Machine-learning estimates, not calculations

compound	theory	remark	result
Ti(101̄0) on top of NbB(111)	estimated r2SCAN+rVV10	-	interface separation energy 4.86 J/m2
Nb₂₁S₈(100) on top of Y₅Ge₃(101̄0)	estimated r2SCAN+rVV10	-	interface separation energy 2.63 J/m2
Ba(110) coating on CaSnO₃(001)	estimated r2SCAN+rVV10	this method failed a lab check: a work of adhesion's change between two substrates	work of interfacial separation per unit area 2.49 J/m2
LaCuO₃(011̄2) on top of AlInN₂(010) [wurtzite (10-10)]	estimated r2SCAN+rVV10	this method failed a lab check: work of separation	interface separation energy 1.95 J/m2
P4/nmm AgLaOS(001) on P63/mmc BN(0001)	estimated r2SCAN+rVV10	-	interface separation energy 0.43 J/m2
Rh(111) on top of BaMg₂Bi₂(101̄1)	estimated r2SCAN+rVV10	this method failed a lab check: work of separation	interface separation energy 2 J/m2
TiSi(001) on top of AgYTe₂(100)	estimated r2SCAN+rVV10	this method failed a lab check: work of separation	interface separation energy 0.9 J/m2
Fddd Sc2S3(001) on I4/mcm Ba3SiO5(112)	estimated r2SCAN+rVV10	-	interface separation energy 1.57 J/m2
Pm-3m ThTe(100) on F-43m GaAs(110)	estimated r2SCAN+rVV10	this method failed a lab check: work of separation	interface separation energy 2.83 J/m2
Re(0001) coating on B-terminated AlB₂(0001)	estimated r2SCAN+rVV10	this method has passed no lab check, and failed one on pairs that react	work of interfacial separation per unit area 4.33 J/m2
Pm-3m ErMg(111) on P63/mmc Ti2GaN(10-11)	estimated r2SCAN+rVV10	-	interface separation energy 2.68 J/m2
LiPb(101̄1) on top of CoGe(110)	estimated r2SCAN+rVV10	-	interface separation energy 1.78 J/m2
Zn(0001) coating on NaTaO₃(010)	estimated r2SCAN+rVV10	this method failed a lab check: a work of adhesion's change between two substrates	work of interfacial separation per unit area 0.53 J/m2
Pm-3m ScAl3(100) on Fm-3m Co(100)	estimated r2SCAN+rVV10	-	interface separation energy 4.4 J/m2
Ta₂Te₃(201̄) on top of TaO₂(110)	estimated r2SCAN+rVV10	-	interface separation energy 0.41 J/m2
Sn(110) on top of Na(100)	estimated r2SCAN+rVV10	-	interface separation energy 1.13 J/m2